Output of a DFT surrogate for possibly hypothetical materials:

ML-r2SCAN+U run on tetragonal MnCr₂F₈ (I4̄2m), T/K = 300 finished: thermal diffusivity due to phonons = 1.5 mm²/s
ML-r²SCAN run on La2MnZnAs2O2 (P-4m2), at 300 K finished: thermal diffusivity due to phonons = 3.9 mm²/s
ML-r2SCAN+U run on monoclinic Bi₂MgMnO₆ (C2/c), T/K = 300 finished: thermal diffusivity due to phonons = 1.0 mm²/s
ML-r²SCAN run on monoclinic NaTiVO₅ (C2/c), T/K = 300 finished: thermal diffusivity due to phonons = 0.9 mm²/s